Learned estimates of DFT results for real and hypothetical materials (not first-principles results).

Calculations on K2Mg3H8 (C2/m, #12) with ML-DFT-HSE06 yield a sub-gap reflectivity R of 0.069.
Calculations on Y6Zn5Ag (Cmmm, #65) with ML-DFT-r2SCAN yield a visible light transmittance of a 10 nm film of 29.5 %.
Calculations on ScNi2B4 (Immm, #71) with ML-DFT-r2SCAN yield a stiffness coefficient c66 of 153.7 GPa.
Calculations on HoMo3Ru2C2 (P3m1) with ML-DFT-r2SCAN yield a reflectance at 633 nm of 62.0 %.
Calculations on Ga0.8125Al0.1875N/In0.0625Al0.6875Ga0.25N, coherently strained to (10−10)-oriented GaN with ML-HSE06 + spin-orbit coupling yield an estimated band gap of the first layer of 3.50 eV.
With ML-DFT-r2SCAN, we obtain for Ti2PtAs2 (P1, #1) a Pugh ratio (K/G) of 2.51.
Calculations on K2NiPd2O6 (C2/m, #12) with ML-r²SCAN+U shifted to the HSE06 gap yield a photon energy hν at the 10 per micron onset of direct absorption of 3.24 eV.
Calculations on MgMnAl2O6 (Cc, #9) with ML-r²SCAN+U+rVV10 yield an energetic preference for ferromagnetism over the lowest-lying alternative ordering of -2 meV per magnetic atom.